Estimates from a network trained on simulations for known or invented materials (not first-principles results):

We ran ML-DFT-r2SCAN on the (010) surface plane of monoclinic AlSiTe in P2$_1$/c (from the bulk band edges) and found that its electron affinity χ is 3.8 eV.
We ran ML-DFT-HSE06 on the (101) surface plane of tetragonal SnAl$_4$Sb$_2$Se in I$\bar{4}$2m (from the bulk band edges) and found that its electron affinity χ is 3.7 eV.
When the monoclinic MnY2SiO6 (10-2) surface in P21/c, No. 14 (from the bulk band edges) is calculated with ML-r²SCAN+U, the electron affinity χ is 1.4 eV.
We ran ML-DFT-r2SCAN on the (112) surface plane of triclinic PtCaF$_6$ in P$\bar{1}$ (from the bulk band edges) and found that its electron affinity χ is 5.5 eV.